Q: What does ML-DFT-HSE06 give for monoclinic Ca(NH₂)₂ (P2₁/c)?
A: The estimated band gap is 4.16 eV.

Q: What does ML-HSE06 + SOC give for the In₀.₄₃₇₅Ga₀.₅₆₂₅As₀.₅₆₂₅P₀.₄₃₇₅–AlAs₁₋ₓSbₓ (x = 0.0625) heterointerface, pseudomorphic on GaAs(001) (remark: this method failed a lab check)?
A: The electron barrier from the first layer into the second is 0.19 eV.

Task: estimate the ML-DFT-r2SCAN result for NbNiPd2 (Pmmn).
Answer: plasma frequency 3.67 eV

Task: estimate the ML-r2SCAN+rVV10 with HSE06 band edges result for the MoSe₂(0001) (P6₃/mmc)/Zn₃Mo₂O₉(001) (P2₁/m) interface.
Answer: valence offset (film less substrate) 1.71 eV

Q: What does ML-DFT-HSE06 give for the (010) surface of Na3TiF6 (P21/c) (from the bulk band edges)?
A: The ionization potential is 5.53 eV.

Task: estimate the ML-DFT-r2SCAN result for In6GaSn5 (Immm).
Answer: bulk modulus 45.0 GPa

Q: What does ML-DFT-r2SCAN give for the (11-1) surface of PdAg4Au (C2/m)?
A: The surface energy is 1.09 J/m².

Task: estimate the ML-r2SCAN+rVV10 result for monoclinic C₈H₂₀N₂O₁₀ (P2₁/c).
Answer: hole mass 13.6 m_e

Q: What does ML-r2SCAN+rVV10 give for amorphous Ta41Ti29Si18Te12 oxide (remark: a learned potential made the glass)?
A: The Young's modulus is 82 GPa.

Task: estimate the ML-DFT-r2SCAN result for MgRu2Ga (P4mm).
Answer: energy of formation -0.15 eV per atom

Q: What does ML-r2SCAN+rVV10 with HSE06 band edges give for a Ta₂N(101̄0) (P3̄1m) contact on PdSe(101) (P4₂/mmc) (remark: this method failed a lab check)?
A: The electron barrier is 0.21 eV.

Q: What does ML-r2SCAN+rVV10 give for amorphous Ti65Co30C5 oxide (remark: a learned potential made the glass)?
A: The density is 4.22 g/cm³.

Task: estimate the ML-r2SCAN with HSE06 band edges result for the YIn₃/BeTe(001) interface (remark: this method failed a lab check).
Answer: electron barrier 1.38 eV

Q: What does ML-r2SCAN+D3 give for melt-quenched amorphous Si–Sb–Te–Se (13 at.% Si, 4 at.% Sb, 33 at.% Te and 50 at.% Se) (remark: a learned potential made the glass)?
A: The formation energy is -0.12 eV/atom.

Task: estimate the ML-r2SCAN on a learned potential's paths result for nickel vacancy migration in monoclinic WNiRh₆ (C2/m) (path: the easiest).
Answer: migration barrier 1.84 eV

Task: estimate the ML-DFT-r2SCAN result for a-SiO₂/a-HfO₂ (oxide layer: 75% Pb + 25% P) (remark: a learned potential made the glass; this method failed a lab check; the HfO2 is largely crystalline).
Answer: threshold shift -0.856 V

Task: estimate the ML-r2SCAN+rVV10 result for the (210) surface plane of orthorhombic Li₃TlAg₄Te₄ (Pmma).
Answer: surface energy 0.40 J/m²

Q: What does ML-r2SCAN+rVV10 give for a neutral vacant antimony site in orthorhombic GaAl₄Sb₅ (Imm2) (μ_Sb at the Sb-rich limit)?
A: The defect formation energy is 3.65 eV.

Q: What does ML-r2SCAN+rVV10 give for amorphous hafnium-silicon (80 at.% Hf and 20 at.% Si, ρ = 2.518 g/cm³) (remark: a learned potential made the glass)?
A: The formation energy is -0.12 eV/atom.

Task: estimate the ML-DFT-r2SCAN result for UCdGa (P-62m) (remark: without LO-TO splitting).
Answer: top optical phonon 184 cm⁻¹

Task: estimate the ML-DFT-HSE06 result for orthorhombic Ge₂OI₂ (Pnnm).
Answer: estimated band gap 2.12 eV

Task: estimate the ML-r2SCAN+rVV10 result for cubic ZrS (Fm3̄m).
Answer: bulk modulus 145 GPa

Task: estimate the ML-DFT-PBEsol result for the (211) surface plane of cubic Ca₃PtO (Pm3̄m).
Answer: surface energy 0.85 J/m²

Q: What does ML-DFT-r2SCAN give for Sr6CdSn(BO3)6 (R-3)?
A: The bulk modulus is 86 GPa.